Neural-network predictions for materials that may not exist (not calculations)

formula	space group	case	theory	remark	result
interface between RhPb and H-terminated diamond(111)	-	-	ML-r2SCAN with HSE06 band edges	this method failed a lab check	Schottky barrier height for electrons 4.79 eV
Al₅As₃S₃	Pmm2, #25	(111) slab	ML-r2SCAN	-	surface formation energy 0.79 J/m²
Zn₆Au₂Rh	C2/m, #12	-	ML-r2SCAN	-	modulus of rigidity 38.2 GPa
In₂AsP	R3m, #160	P monovacancy, at the chemical potential limit most favorable to the defect	ML-r2SCAN+rVV10 with HSE06 band edges	further charges may be stable	formation energy with the Fermi level at midgap 1.89 eV
interface of In₀.₇₅Al₀.₁₈₇₅Ga₀.₀₆₂₅As₀.₇₅Sb₀.₂₅ with Cd₀.₃₁₂₅Mg₀.₆₈₇₅Se₀.₆₂₅Te₀.₃₇₅ grown on InAs₀.₈₁₂₅P₀.₁₈₇₅(110)	-	-	ML-HSE06 with spin–orbit coupling	this method failed a lab check	valence band discontinuity ΔEv (positive if higher in In₀.₇₅Al₀.₁₈₇₅Ga₀.₀₆₂₅As₀.₇₅Sb₀.₂₅) 1.06 eV
LiZn2GaSe4	C2/m	-	ML-r2SCAN	-	ε∞ (r2SCAN) 5.81
Zn₁₁Nd₃	I4̄m2, #119	-	ML-r2SCAN	-	ħω_p 3.29 eV
Li₄NiP₂O₇F₂	Imma, #74	-	ML-HSE06	-	estimated E_gap 5.99 eV